magnesium cobalt iridium nitride Mg2CoIrN2 (Pmmm) / ML-HSE06 / estimated band gap: 0.00 eV
barium rhodium silver oxide Ba5RhAg2O (Cmc2_1) / ML-r2SCAN / estimated band gap: 0.00 eV
Rb4P2S6 (R-3m) / ML-r²SCAN+rVV10 / estimated band gap: 2.96 eV
HgGa2Cl8 (C2/m) / ML-r²SCAN+rVV10 / formation energy: -1.22 eV/atom